Estimates for ideal, clean interfaces

a film of Fd-3m TiW(110) [bcc (110)] on P6_3/mmc sodium arsenide (0001) was studied in ML-estimated r²SCAN+rVV10 (remark: this method failed a lab check: work of separation), where its work of separation equals 1.12 J/m².

Within ML-estimated r²SCAN+rVV10, P4/nmm LaOCl(001) on C2/m BiSe2(100) is found to have a work of separation of 0.27 J/m².